Estimates, from a fitted model

For comparison, Cu₂CdGeS₀.₄₉Se₃.₅₁ has an ML-estimated band gap of 1.07 eV.